Values estimated by a neural network for known or invented materials:

MgCo5Te [P4/mmm] was studied in ML-DFT (PBEsol), where its B0 equals 128 GPa. Within ML-DFT (r2SCAN), Sr7CaSb16O48 [P-62c] is found to have a B0 of 105 GPa.